The following values are all machine-learning estimates of the named functional's results, rather than calculations or measurements. Some random noise has been added.

For the bismuth(0001)/monoclinic tungsten trioxide-structured tungsten trioxide (1̄01) junction incorporating S at 9.7 atoms per nm² (remark: this method failed a lab check: a work of adhesion's change between two substrates), estimated r2SCAN+rVV10 gives the work of adhesion (energy per area to part the interface into relaxed surfaces, leaving the impurity where the energy is lower) as 0.37 J/m^2.
This section concerns an extra O atom between lattice sites at the interface of silicon(111) with an overlayer of BeAu (remark: an idealized interface), whose segregation energy (best interface site versus semiconductor bulk, negative values favour pile-up) in estimated r2SCAN is -0.33 eV.
If estimated r2SCAN is used for interstitial Na located at the silicon(001)/magnesium (hcp) boundary (remark: an idealized interface), the resulting interfacial segregation energy (energy at the preferred interface site, taking the semiconductor interior as zero) is about -0.7 eV.
Within estimated HSE06, the pairing energy (neutral pair from neutral constituents, energy released on pairing) for the Ta_i–H_i complex in silicon comes to about 1.8 eV.
The table lists the estimated HSE06 binding energy (positive if they attract) (between neutral defects) for As on Si's site next to Br on Si's site in zinc-blende SiGe (F-43m, an ordered alloy) as 0.7 eV.
For the segregation energy (final minus initial energy as the dopant leaves the semiconductor interior for the best interface site) for Te substituting for Si placed at the tungsten digermanide-on-silicon(111) interface (remark: an idealized interface), the estimated r2SCAN value is -1.8 eV.
Estimated complex binding energy (neutral pair from neutral constituents, isolated defects minus complex) for the Fe_Ti–Pdᵢ complex in tetragonal SrTiO₃ (I4/mcm, No. 140) (estimated HSE06): 3.4 eV.
The binding energy (positive if they attract) (between neutral defects) that estimated HSE06 assigns to interstitial Cl next to interstitial Cr in diamond cubic Si (Fd-3m) is about 0.2 eV.
The table lists the estimated HSE06 Eb (neutral defects, positive if bound) for a F–Zn defect pair (F_{Ge}–Zn_{Ge}) in zinc-blende Si0.5Ge0.5 (F-43m, chemically ordered alloy) as 1.12 eV.
